Machine-learning estimates, not calculations

1. 4H-SiC, Mg substituting for Si next to substitutional Se on the Si sublattice: ML-predicted HSE06 reaction energy gain for Mg_Si(-2) + Se_Si(0) → Mg_Si–Se_Si(-2) 0.45 eV
2. alpha-SnO (P4/nmm), nearest-neighbor pair of interstitial lithium and interstitial fluorine: ML-HSE06 binding energy of the neutral pair 1.11 eV
3. rutile SnO2, Be at a site normally held by Sn in the first coordination shell of one La atom in place of a host Sn atom: surrogate HSE06 (remark: shallow levels aren't counted) position of the -2/-3 level above the VBM 2.31 eV
4. zinc-blende GaAs, complex of Ga on the As sublattice and F on the As sublattice at nearest-neighbour separation: estimated HSE06 binding energy of the 0 complex 1.41 eV
5. HfZrO4 (Pc), Ag_Hf-La_Zr complex, an ordered alloy: ML-estimated HSE06 binding energy (positive if they attract) (Ag_Hf(0) + La_Zr(0) → Ag_Hf–La_Zr(0)) 1.01 eV
6. Al2O3, -5 state of Li_Al–V_Al pair, θ-phase: ML-r2SCAN migration energy 2.22 eV
7. C (Fd-3m), As migration by the interstitial mechanism, diamond-cubic, charge +1: ML-estimated HSE06 migration barrier 4.18 eV
8. rhombohedral LaAlO3 (R-3c), Y on the La site beside F replacing an O atom: ML-estimated HSE06 (remark: shallow levels aren't counted) transition level above valence band (+2/+1) 0 eV
9. bulk 2H-MoS2, complex of substitutional Sr on the Mo sublattice and interstitial K: ML-estimated HSE06 (remark: shallow levels aren't counted) transition level above valence band (0/-1) 0.31 eV
10. zinc-blende InP (F-43m), Ge on In's site next to Zn on In's site: ML-estimated HSE06 association energy for Ge_In(+1) + Zn_In(-1) → Ge_In–Zn_In(0) 0.28 eV
11. hexagonal La2O3, first-neighbour pair formed by N at a site normally held by O and the Li_La substitutional defect: estimated HSE06 (remark: shallow levels aren't counted) ε(-2/-3) referenced to the valence band edge 2.8 eV
12. monoclinic HfO2, nearest-neighbor pair of N substituting for O and substitutional As on the O sublattice: ML-HSE06 charge-neutral pair binding energy 2.22 eV